According to ML-DFT (r2SCAN), Pd3Be on amorphous HfSiO4 (remark: a learned potential made the glass) has a unrelaxed work of separation of 0.9 J/m². At the ML-hybrid DFT (HSE06) level, a-Ge–Si–S (59 at.% Ge, 20 at.% Si and 21 at.% S) (remark: a learned potential made the glass) shows a predicted gap without tail states of 1.7 eV. At the ML-DFT (r2SCAN) level, the (111) surface of Ca8Ce9Co6Cu6Sb4 (space group P4/mmm) shows a work function of 3.0 eV. According to ML-HSEsol, tetragonal CaCu16Hg7Ge8Te32 (space group P-4) has a formation energy of -0.2 eV/atom. At the ML-DFT (r2SCAN) level, the (01-11) surface plane of trigonal Zr2TaBe3B3 (space group P3m1) shows a surface energy of 2.9 J/m2. According to ML-DFT (r2SCAN), the (112) surface plane of tetragonal NbPd6Ga (space group P4/mmm) has a work function of 4.8 eV. According to ML-r2SCAN+rVV10, a-Sn–Ge–As–Te (12 at.% Sn, 17 at.% Ge, 44 at.% As and 27 at.% Te) (remark: a learned potential made the glass) has a formation energy of 0.0 eV/atom. At the ML-DFT (r2SCAN) level, monoclinic Y4N2O2S (space group C2/m) shows an electronic permittivity of 5.3. At the ML-r2SCAN+rVV10 with HSE06 band edges level, a Mo(110)/YAlO3(010) stack shows an electron barrier of 3.5 eV. At the ML-HSE06 on a learned potential's paths level, Sr vacancy hopping in orthorhombic Sr2VMoO6 (space group Fmm2) (ion charge: 3, path: the easiest) shows a migration barrier of 2.6 eV. According to ML-DFT (r2SCAN), tetragonal Sm2Hf8O19 (space group P-4m2) has an electronic permittivity by r2SCAN of 4.6. According to ML-r2SCAN+U, the (100) surface plane of monoclinic Fe2ZrO5 (space group C2/c) has a surface energy of 1.1 J/m2. According to ML-DFT (r2SCAN), a Pt3Sn gate electrode on a-Al2O3, with 7 interfacial O atoms per nm² (remark: a learned potential made the glass) has a unrelaxed work of separation of 2.2 J/m². According to ML-DFT (r2SCAN), the (911) surface of Ti6WAl5 (space group Cmmm) has a work function of 4.4 eV. At the ML model of a dielectric-dependent hybrid with spin–orbit coupling level, the β-Ga2O3/β-Al0.75In0.5Ga0.75O3 heterojunction, pseudomorphic on β-In0.5Ga1.5O3(010) (remark: this method failed a lab check) shows a hole barrier from the first layer into the second of 0.0 eV. At the ML-DFT (r2SCAN) level, ErAs on BeTe(001) shows an interface energy of 0.4 J/m².